At the ML-r2SCAN meta-GGA level, ZrMnGe (Cmmm) shows a ρλ of 29.5 ×10⁻¹⁶ Ω m².

According to ML-HSE06 hybrid DFT, H18N6Sb4Se7Zn (P1, triclinic) has a predicted direct band gap with SOC of 2.05 eV.

At the ML-r2SCAN meta-GGA level, Ba4LaNb3O12 (Fmm2, orthorhombic) shows an elastic stiffness C12 of 80 GPa.

According to ML-r2SCAN with spin–orbit coupling, MgO9Sr2Ti3 (P4/mmm, tetragonal) has a spin splitting of the valence band of 0.00 meV.

According to ML-r2SCAN meta-GGA, PtSi26Ta49 (Ima2, orthorhombic) has a theoretical density of 13.5 g/cm^3.

According to ML-r2SCAN meta-GGA, Os2Sc5Si2 (Cmce, orthorhombic) has a cohesion energy of 5.71 eV per atom.

At the ML-r2SCAN meta-GGA level, P2Zn (R3m, rhombohedral) shows a predicted smallest valence-to-conduction band separation at the same k-point of 1.39 eV.

According to ML-r2SCAN meta-GGA, CaGa3Ir2 (Cmcm, orthorhombic) has a bulk/shear modulus ratio of 2.49.